Machine-learning estimates, not calculations

With estimated hybrid DFT (HSE06), we obtain for the complex formed by a Cu interstitial and a Na interstitial (Cu(i)–Na(i)) in α-quartz SiO2 an E_bind (Fermi level in the middle of the gap, > 0 is attractive) of -0.97 eV. With ML-estimated hybrid DFT (HSE06), we obtain for the complex formed by a S-on-O substitution and a Mn interstitial (S(O)–Mn(i)) in B4 ZnO an E_bind (Fermi level in the middle of the gap, > 0 is attractive) of 0.08 eV. With ML-estimated hybrid DFT (HSE06), we obtain for B on Sc's site next to Si on Sc's site in cubic Sc2O3 (Ia-3) an E_bind ((B(Sc)-Si(Sc))••• from B(Sc)•• + Si(Sc)•, > 0 is attractive) of 0.59 eV. With estimated hybrid DFT (HSE06), we obtain for Sc on Si's site next to interstitial Cl in 4H-SiC (P63mc) an E_bind ((Sc(Si)-Cl(i))′′ from Sc(Si)′ + Cl(i)′, > 0 is attractive) of 0.29 eV.